Machine-learning estimates, not calculations

wurtzite BeO, Na at a Be site beside a Mg atom occupying a Be site by ML-predicted HSE06 (remark: shallow levels aren't counted) => thermodynamic +1/0 level above the valence band 0.54 eV
3C-SiC (space group F-43m), B on Si's site next to N on Si's site by ML-predicted HSE06 (remark: shallow levels aren't counted) => charge transition level (+1/0) below the conduction band minimum 2.07 eV
B1 MgO, complex of Al on the Mg site and Zr substituting for Mg by ML-predicted HSE06 => binding energy with pair and constituents neutral 0.38 eV
α-quartz SiO2, complex of a Fe_Si substitution and Hf on the Si site by ML-predicted HSE06 => Fermi-level-dependent binding energy at mid-gap -0.01 eV